Machine-learning estimates, not calculations

ML-HSE06 gives Nb migration by the vacancy mechanism in Ga2O3 [C2/m] (β-phase, on Ga's site, paired with a vacancy of Ga, charge -3) a migration barrier of 2.51 eV.